# Approximate values from a learned model

We ran ML-DFT-r2SCAN on the (021) facet of orthorhombic Ca3 Mn1 O4 [Pmmm] and found that its VBM depth below vacuum is 2.99 eV.

We ran ML-DFT-r2SCAN on the (021) facet of orthorhombic Cs3 I1 S1 [Cmcm] and found that its VBM depth below vacuum is 2.88 eV.

When the (10-12) surface of GdScO3 [P63/mmc] is calculated with ML-DFT-r2SCAN, the VBM depth below vacuum is 5.78 eV.

When the (131) facet of monoclinic Bi1 La1 O1 S2 [C2/m] is calculated with ML-r2SCAN+rVV10, the VBM depth below vacuum is 4.97 eV.